At the ML-hybrid DFT (HSE06) level, PtAc$_{2}$BaO$_{5}$(101) surface [P4/mbm, #127] (from the bulk band edges) shows an E$_{vac}$ − E$_{VBM}$ of 4.32 eV.
At the ML-DFT (r2SCAN) level, the (101) surface of Sr3Tm2O6 [I4/mmm] (from the bulk band edges) (remark: 4f levels left out) shows an E$_{vac}$ − E$_{VBM}$ of 4.33 eV.